At the ML-DFT-r2SCAN level, orthorhombic MoFe5Pt6 (Immm) shows a real part ε1 of the complex permittivity for 633 nm light of 0.9.
According to ML-DFT-r2SCAN, orthorhombic Y3Sc9Ir13Rh5 (Pbam) has a real part ε1 of the complex permittivity for 633 nm light of -4.3.